A fitted model's guesses for real and hypothetical materials (not calculations).

P42/mnm MnO2(100) on Pnma PtBr2(101); ML-r2SCAN+rVV10 (remark: this method failed a lab check); work of separation W_sep 0.29 J/m^2